Estimates, from a fitted model

# ML-estimated band gap [eV]; ML-estimated melting point [K]; ML-estimated static permittivity
K0.1Eu1.86Li1.9Ta3O10: 2.07, 1800, 31
Tl4P2I3: 1.66, 620, 18
PrAsS4: 2.38, 1200, 12
BaAl2Se4: 4.19, 1500, 9
K5ScSe2Pb4O12: 3.34, 1100, 16
Ag2NiSnSe4: 0.85, 900, 13
Ba2PrTaO6: 4.28, 2600, 40
AgZnPSe3: 2.00, 930, 11
Ga3FeAs4 (space group F-43m): 0.88, 1200, 15
ReGeTeS3: 0.99, 1100, 13
Ba2.75TiCd0.25Se5: 1.35, 1500, 17
K2Sb8Se13: 1.20, 820, 46
Na3CrO4F: 3.17, 940, 6.4
LiInSiS4: 3.62, 1200, 8
I2O7: 3.11, 460, 7.6
Ag0.46Cu1.54ZnSnS4: 1.49, 1200, 11